Formula & Space group & Theory & Electron effective mass [m_e] \\
\hline
potassium fluorosilicate (K$_2$SiF$_6$) & Fm$\bar{3}$m & ML-r2SCAN meta-GGA & 0.57 \\
Cl6 Ir1 Na1 Rb2 & P$\bar{1}$ & ML-r²SCAN+U+rVV10 & 1.06 \\
As8 Cu1 O25 Y2 Zn1 & P2$_1$/c & ML-r2SCAN meta-GGA & 17.3 \\
MgOsH8 & I-4 & ML-r2SCAN meta-GGA & 0.89 \\
ordered Sr$_{0.5}$Ca$_{0.5}$BrCl & Cmcm & ML-r²SCAN+rVV10 & 0.75 \\
Cs2 Fr3 H5 & C2/m & ML-r²SCAN+rVV10 & 0.50 \\
Ag1 Rh2 Sn3 Th2 Tm1 & P3m1 & ML-r²SCAN, without spin-orbit coupling, over all directions & 0.57 \\
Bi2 O2 S3 Sr2 & C2/m & ML-r²SCAN+rVV10 & 0.50 \\
Cu1 H16 O8 Sb2 Se1 & C222$_1$ & ML-r²SCAN+rVV10 & 11.8 \\
Ba1 Cl3 H1 & P2$_1$/c & ML-r2SCAN meta-GGA & 0.62 \\
C$_{14}$H$_{42}$TeN$_4$O$_{16}$ & C2 & ML-r²SCAN+rVV10 & 8.1 \\
C$_{12}$H$_{18}$Cl$_4$ & Cc & ML-r²SCAN+rVV10 & 4.8 \\
Cd2Pt3O8 & R-3m & ML-r2SCAN meta-GGA & 0.99 \\
copper uranate (CuUO$_4$) & P2$_1$/c & ML-r2SCAN meta-GGA & 5.0 \\
F2 Mn3 O2 & P2$_1$/c & ML-r2SCAN meta-GGA & 0.42 \\
Ba2 O1 Te1 & Cmc2$_1$ & ML-r²SCAN+rVV10 & 0.48 \\